Surrogate-model predictions

At the ML-predicted r2SCAN+rVV10 level, a tetragonal Ba2HfS4(001)/cubic cesium hexachlorostannate (110) stack shows a work of separation per unit area of 0.2 J m⁻².